Machine-learning estimates, not calculations

When a strontium–yttrium defect pair (Sr_Ga–Y_Ga) in hexagonal GaN is calculated with ML-estimated DFT-HSE06, the pairing energy for EF at the VBM (positive if bound) is 0.07 eV.
When a boron–calcium defect pair (B_Sn–Ca_Sn) in rutile SnO2 [#136] is calculated with ML-DFT-HSE06, the pairing energy for (B_Sn–Ca_Sn)^• formed from B_Sn^• + Ca_Sn^× (positive if bound) is 1.8 eV.
When a fluorine–zirconium defect pair (F_O–Zr_Hf) in HfSiO4 [#141] is calculated with estimated DFT-HSE06, the pairing energy for (F_O–Zr_Hf)′′ formed from F_O′ + Zr_Hf′ (positive if bound) is 0 eV.
We ran ML-estimated DFT-HSE06 on a phosphorus–hydrogen defect pair (P_O–H_i) in wurtzite ZnO and found that its pairing energy for (P_O–H_i)^× formed from P_O′ + H_i^• (positive if bound) is 1.08 eV.
When a tantalum–tungsten defect pair (Ta_Hf–W_Hf) in monoclinic HfO2 is calculated with ML-estimated DFT-HSE06 (remark: shallow levels aren't counted), the (1-/2-) level relative to the valence band maximum is 5.34 eV.
We ran ML-predicted DFT-HSE06 on Ge on C's site next to interstitial Ni in C [Fd-3m] (remark: shallow levels aren't counted) and found that its acceptor ionization energy (0/1-) is 4.25 eV.
When C on La's site next to interstitial Na in hexagonal La2O3 [P-3m1] is calculated with surrogate DFT-HSE06, the pairing energy for neutral defects (positive if bound) is 2.66 eV.
We ran ML-estimated DFT-r2SCAN on Co migration by the interstitial mechanism in YF3 [Pnma] (orthorhombic, charge +1) and found that its migration barrier is 1.39 eV.
We ran ML-predicted DFT-HSE06 on Ca on Si's site next to Zn on Si's site in α-quartz SiO2 [P3221] (remark: shallow levels aren't counted) and found that its (1-/2-) level's depth below the conduction band minimum is 4.33 eV.
When a tin–iron defect pair (Sn_Zn–Fe_i) in cubic ZnSe is calculated with ML-DFT-HSE06 (remark: shallow levels aren't counted), the (2+/1+) level's depth below the conduction band minimum is 1.08 eV.
We ran ML-predicted DFT-HSE06 on a sodium–silicon defect pair (Na_Ge–Si_O) in argutite (GeO2) (remark: shallow levels aren't counted) and found that its (2-/3-) level relative to the valence band maximum is 3.67 eV.
We ran ML-estimated DFT-HSE06 on a selenium-on-silicon substitution next to a vanadium-on-silicon substitution in 4H-SiC and found that its pairing energy for (Se_Si–vanadium_Si)^••• formed from Se_Si^•• + vanadium_Si^• (positive if bound) is -0.76 eV.